trigonal BaMgBe2(BO3)2F2 in P-3, No. 147 by ML-r2SCAN shifted to the HSE06 gap -> threshold energy for direct absorption of 10 per micrometer 9.05 eV
tetragonal Ba3Al2O5Cl2 in I4/mmm, No. 139 by ML-r²SCAN -> phonon cut-off frequency ν_max 719 cm^-1
monoclinic Sr2Ru2MgIn3 in Cm, No. 8 by ML-r²SCAN -> stiffness coefficient c44 40.0 GPa
AlCr4Se8 in F-43m by ML-r²SCAN -> maximum longitudinal piezoelectric voltage coefficient 19 mV m/N
tetragonal PdTiMgIr2 in I-4m2, No. 119 by ML-r²SCAN -> αs (opaque sample) 41.2 %
triclinic Sr4NbInSn8C3 in P-1, No. 2 by ML-r2SCAN+rVV10 -> minimum unscreened plasma energy over polarizations 1.40 eV
K4NiAuBr4 in P-3m1 by ML-r2SCAN+rVV10 -> energy offset between the first and second valence bands 0.190 eV
LaNiRhSnBi in P4mm by ML-r²SCAN -> DOS at the Fermi level (SOC included) 0.634 per eV per atom
Ta2OSe4Br10 in P-1 by ML-r2SCAN+rVV10 shifted to the HSE06 gap -> threshold energy for direct absorption of 1 per micrometer 2.06 eV
monoclinic Sc2Ni2Si in C2/c, No. 15 by ML-r²SCAN -> product of electrical resistivity ρ and carrier mean free path λ 18.6 ×10⁻¹⁶ Ω m²
rhombohedral Mo3HfB2(PO4)6 in R3, No. 146 by ML-r2SCAN+U -> mh* (ab plane) 34 m_e
monoclinic Ni4Au2Co7 in C2/m, No. 12 by ML-r²SCAN -> product of electrical resistivity ρ and carrier mean free path λ 9.7 ×10⁻¹⁶ Ω m²